Within ML-HSE06 + SOC, InAs/In0.8125Al0.1875As0.6875Sb0.3125 on AlAs0.1875Sb0.8125(001) (remark: this method failed a lab check) is found to have a VBO (InAs relative to In0.8125Al0.1875As0.6875Sb0.3125) of -0.25 eV. In0.125Ga0.875P/GaP on GaP(001) was studied in ML-HSE06 + SOC (remark: this method failed a lab check), where its VBO (In0.125Ga0.875P relative to GaP) equals 0.07 eV. Al0.625Ga0.375As0.25Sb0.75/In0.3125Al0.6875As0.9375P0.0625, (001) orientation, at the in-plane lattice constant of InP was studied in ML-HSE06 + SOC (remark: this method failed a lab check), where its VBO (Al0.625Ga0.375As0.25Sb0.75 relative to In0.3125Al0.6875As0.9375P0.0625) equals 0.73 eV. Within ML-HSE06 + SOC, In0.875Ga0.125As0.625P0.375/AlxGa1−xP (x = 0.375), (001) orientation, at the in-plane lattice constant of InP (remark: this method failed a lab check) is found to have a VBO (In0.875Ga0.125As0.625P0.375 relative to Al0.375Ga0.625P) of 0.16 eV. InxAl1−xAs (x = 0.25)/In0.125Al0.875As0.75P0.25, (001) orientation, at the in-plane lattice constant of GaAs was studied in ML-HSE06 + SOC (remark: this method failed a lab check), where its VBO (In0.25Al0.75As relative to In0.125Al0.875As0.75P0.25) equals 0.25 eV. Within ML-HSE06 + SOC, In0.25Al0.1875Ga0.5625As/AlxGa1−xAs (x = 0.5), (110) orientation, at the in-plane lattice constant of GaAs (remark: this method failed a lab check) is found to have a VBO (In0.25Al0.1875Ga0.5625As relative to Al0.5Ga0.5As) of 0.31 eV. Within ML-HSE06 + SOC, In0.3125Al0.6875As/CdS0.25Se0.75 on InAs(110) (remark: this method failed a lab check) is found to have a VBO (In0.3125Al0.6875As relative to CdS0.25Se0.75) of 0.83 eV. Zn0.1875Mg0.8125S0.1875Se0.8125/AlAs0.75P0.25 on Ge(110) was studied in ML-HSE06 + SOC (remark: this method failed a lab check), where its VBO (Zn0.1875Mg0.8125S0.1875Se0.8125 relative to AlAs0.75P0.25) equals -1.27 eV. Within ML-HSE06 + SOC, In0.625Al0.25Ga0.125P/In0.5Al0.5As0.4375P0.5625 on GaAs(110) (remark: this method failed a lab check) is found to have a VBO (In0.625Al0.25Ga0.125P relative to In0.5Al0.5As0.4375P0.5625) of -0.13 eV. InxGa1−xAs (x = 0.75)/HgTe, (001) orientation, at the in-plane lattice constant of ZnTe was studied in ML-HSE06 + SOC (remark: this method failed a lab check), where its VBO (In0.75Ga0.25As relative to HgTe) equals -0.54 eV. Mg0.125Zn0.875O/In0.0625Al0.9375N on Al0.6875Ga0.3125N(0001) was studied in ML-HSE06 + SOC (remark: this method failed a lab check), where its VBO (Mg0.125Zn0.875O relative to In0.0625Al0.9375N) equals 0.65 eV. Within ML-HSE06 + SOC, InxGa1−xAs (x = 0.4375)/Al0.125Ga0.875As0.1875Sb0.8125, (001) orientation, at the in-plane lattice constant of GaAs (remark: this method failed a lab check) is found to have a VBO (In0.4375Ga0.5625As relative to Al0.125Ga0.875As0.1875Sb0.8125) of -0.76 eV.